Machine-learning estimates, not calculations

crystal	method	remark	result
tetragonal AgInS2 (110) with a hexagonal Nb4AlC3 (0001) overlayer	surrogate r²SCAN+rVV10	this method failed a lab check: work of separation	interface separation energy 2.8 J/m2
tetragonal AgIn5Se8 (001) with a hexagonal MoN (10-10) overlayer	surrogate r²SCAN+rVV10	this method failed a lab check: work of separation	interface separation energy 0.8 J/m2
hexagonal AlN (0001)A with a hexagonal Tb (0001) overlayer	surrogate r²SCAN+rVV10	this method failed a lab check: work of separation	interface separation energy 3.9 J/m2
P4/mmm Sr2Nb5O9(001) on C2/m Ni3Sn4(001)	surrogate r²SCAN+rVV10	-	interface separation energy 1.2 J/m2
Fm-3m Cu(100) on I4/mcm Zr2Ni(110)	surrogate r²SCAN+rVV10	-	interface separation energy 3.4 J/m2
hexagonal Zr (0001) with a cubic MgPd (100) overlayer	surrogate r²SCAN+rVV10	-	interface separation energy 3.8 J/m2
orthorhombic CaTi2O4 (001) with a cubic Ag (110) overlayer	surrogate r²SCAN+rVV10	-	interface separation energy 1.5 J/m2
AgMg (110) in contact with ZnO (11−20) (wurtzite type)	surrogate r²SCAN+rVV10	this method failed a lab check: a work of adhesion's change between two substrates	work of interfacial separation per unit area 1.7 J/m2